Estimated by a model fitted to DFT

I4/mcm Mo5Ge3(110) on Fd-3m LiGa(110) by estimated r2SCAN+rVV10 -> work of separation per unit area 2.46 J m-2
TaMoN(001)/Al(110) by estimated r2SCAN+rVV10 -> work of separation per unit area 1.35 J m-2
TiSi₂(001) (Cmcm)/TiRu(100) by estimated r2SCAN+rVV10 -> work of separation per unit area 4.54 J m-2
CaZn₂P₂(10-11)/Ba₃P₄(010) by estimated r2SCAN+rVV10 -> work of separation per unit area 0.68 J m-2
Cmmm Ta5B6(010) on F-43m GaAs(110) by estimated r2SCAN+rVV10 (remark: this method failed a lab check: work of separation) -> work of separation per unit area 2.05 J m-2
cubic NbN(100)/Ho(0001) by estimated r2SCAN+rVV10 -> work of separation per unit area 2.88 J m-2
Rh₂P(111)/CuInO₂(01-12) by estimated r2SCAN+rVV10 (remark: this method failed a lab check: work of separation) -> work of separation per unit area 1.38 J m-2
Al(001) deposited on O-terminated delafossite-type PdCoO₂(0001) by estimated r2SCAN+rVV10 (remark: this method has passed no lab check, and failed one on pairs that react) -> interface separation energy 4.39 J m-2
P63/mmc V2AlC(0001) on Fm-3m Cu(110) by estimated r2SCAN+rVV10 -> work of separation per unit area 4.15 J m-2
LaYO₃(100)/Zn₂SnO₄(100) [spinel (110)] by estimated r2SCAN+rVV10 -> work of separation per unit area 1.84 J m-2
P4/nmm TaMoN(001) on I41/amd Sn(110) by estimated r2SCAN+rVV10 -> work of separation per unit area 1.31 J m-2
P63/mmc Mg(10-10) on R-3m Ti8C5(01-15) by estimated r2SCAN+rVV10 -> work of separation per unit area 2.43 J m-2
WSi₂(001)/SnO₂(100) by estimated r2SCAN+rVV10 (remark: this method failed a lab check: work of separation) -> work of separation per unit area 2.69 J m-2
Ti(0001)/CuAu(001) by estimated r2SCAN+rVV10 -> work of separation per unit area 4.05 J m-2
t-HfO₂(001)/rhombohedral GeTe(11-20) by estimated r2SCAN+rVV10 -> work of separation per unit area 0.37 J m-2
SnF₄(001)/SrMg₂Bi₂(0001) by estimated r2SCAN+rVV10 -> work of separation per unit area 0.88 J m-2
NiS(11-20)/MgO(100) by estimated r2SCAN+rVV10 (remark: this method failed a lab check: work of separation) -> work of separation per unit area 0.61 J m-2
NbAu₂(11-20)/FePt(101) by estimated r2SCAN+rVV10 -> work of separation per unit area 3.74 J m-2
TmAu(100)/Mn₅Ge₃(10-10) by estimated r2SCAN+rVV10 -> work of separation per unit area 2.76 J m-2
RbCl(100)/Y₂Ti₂O₇(100) by estimated r2SCAN+rVV10 -> work of separation per unit area 0.56 J m-2
NbP(103)/PbTe(100) by estimated r2SCAN+rVV10 (remark: this method failed a lab check: work of separation) -> work of separation per unit area 0.72 J m-2
Bi₄O₇(100)/InS(010) by estimated r2SCAN+rVV10 -> work of separation per unit area 0.67 J m-2
hexagonal MoTe₂(0001)/PbZrO₃(011) by estimated r2SCAN+rVV10 -> work of separation per unit area 0.31 J m-2
Fm-3m NiSi2(111) on R-3c CaCO3(0001) by estimated r2SCAN+rVV10 (remark: this method failed a lab check: work of separation) -> work of separation per unit area 0.63 J m-2
CuAu(101) deposited on CuAl2-type Ni₂B(101) by estimated r2SCAN+rVV10 (remark: this method has passed no lab check, and failed one on pairs that react) -> interface separation energy 3.27 J m-2
La₂O₂S(01-11)/LaCuO₂(01-12) by estimated r2SCAN+rVV10 -> work of separation per unit area 0.97 J m-2
Cmcm LaRh(001) on I4/mcm RbN3(001) by estimated r2SCAN+rVV10 (remark: this method failed a lab check: work of separation) -> work of separation per unit area 0.83 J m-2
Ag(100)/TiIr₃(111) by estimated r2SCAN+rVV10 -> work of separation per unit area 2.89 J m-2
Pm-3m VRh3(111) on Fm-3m PtIn2(110) by estimated r2SCAN+rVV10 -> work of separation per unit area 3.07 J m-2
Sb(01-15)/Ta₂Ni(110) by estimated r2SCAN+rVV10 -> work of separation per unit area 3.16 J m-2
MoGe₂(100)/Ni₃Si(100) by estimated r2SCAN+rVV10 -> work of separation per unit area 4.13 J m-2
CdZnTe₂(001) [zincblende (100)]/CdTe(110) by estimated r2SCAN+rVV10 -> work of separation per unit area 0.37 J m-2